Estimates from a network trained on simulations for known or invented materials (not first-principles results).

At the ML-r2SCAN level, the HfO2/crystalline Hf3Al interface (remark: a learned potential made the glass) shows a W_sep (unrelaxed) of 3.86 J m⁻².
According to ML-r2SCAN, the Al2O3/Sb3Ru interface (remark: a learned potential made the glass) has a W_sep (unrelaxed) of 0.16 J m⁻².
According to ML-r2SCAN, crystalline PdWN2 on amorphous Al2O3 with 4.5 O/nm² between them (remark: a learned potential made the glass) has a W_sep (unrelaxed) of 2.91 J m⁻².
According to ML-r2SCAN, crystalline Ag3Cu on amorphous ZrO2 (remark: a learned potential made the glass) has a W_sep (unrelaxed) of 0.54 J m⁻².